# Learned estimates of DFT results for real and hypothetical materials

ML-DFT (r2SCAN) gives Ni5RuZn12 in Cmmm, #65 a spin polarisation at Fermi level of -3 %.